Estimated by a model fitted to DFT

Ge migration by the interstitial mechanism in YF3 (space group Pnma) (orthorhombic, charge +4) was studied in ML-predicted HSE06, where its hopping barrier for long-range diffusion equals 1.93 eV.
Within estimated r2SCAN, Zn(i) in the 0 charge state in ZrO2 (space group P21/c) (monoclinic) is found to have a migration barrier of 2.24 eV.
Interstitial As atoms in the -1 charge state in LiTaO3 (space group R3c) (rhombohedral) was studied in ML-r2SCAN, where its migration energy equals 0.73 eV.
Within ML-estimated r2SCAN, the +1 state of P_O–V_O pair in α-Al2O3 is found to have an energy barrier for diffusion (excluding formation) of 2.76 eV.
Within ML-predicted r2SCAN, Y on interstitial sites [+3] in bixbyite In2O3 is found to have an activation energy for migration of 1.71 eV.
S_i^0 in Hf0.5Zr0.5O2 in hafnia's polar orthorhombic form, with Hf and Zr in alternate (001) planes was studied in surrogate HSE06, where its diffusion barrier equals 0.92 eV.
The -5 state of Li substituting Ga and migrating via a Ga vacancy in Ga2O3 (space group C2/m) (β-phase) was studied in surrogate HSE06, where its long-range migration barrier equals 1.65 eV.